Machine-learning estimates, not calculations

formula, method, remark, work of separation [J/m²]
P4₂/mnm RuO₂ (110) grown on Pmn2₁ Ag₃PS₄ (010), estimated r2SCAN+rVV10, this method failed a lab check: work of separation, 0.93
I4/mmm Ba₄As₂O (001) grown on R3̄m B (011̄2), estimated r2SCAN+rVV10, -, 1.85